Estimates, from a fitted model

Columns: ML-estimated room-temperature resistivity [μΩ cm]; ML-estimated modulus of compression [GPa]; ML-estimated formation enthalpy [eV per atom]; ML-estimated hardness [GPa]
HfCAl: 36.8, 160, -0.73, 9.2
KMn2Ge2: 246, 43, -0.20, 3.35
LaIn2Au9: 40.3, 110, -0.32, 2.59
Fe2Ge2Rh: 141, 150, -0.27, 5.2
FeCo3N: 93, 200, -0.07, 5.1
bismuth antimonide (BiSb): 84, 37, -0.03, 0.332
ZrCuSn: 62, 100, -0.48, 3.91
Eu5Te3: 217, 33, -1.53, 1.36
PdRu [P63/mmc]: 10.6, 240, 0.06, 1.62
PdCrB2: 90, 230, -0.32, 12.4
YbGe3Ru: 124, 100, -0.54, 4.51
Ga5Sb3: 49.0, 54, -0.13, 2.62
Cu3Sn2S2: 62, 59, -0.29, 2.01
CePt2B2C [I4/mmm]: 79, 200, -0.66, 9.3
Sc0.25Gd0.75: 147, 41, -0.11, 0.80
RbEu(FeSb)4 [P4/mmm]: 177, 41, -0.34, 3.26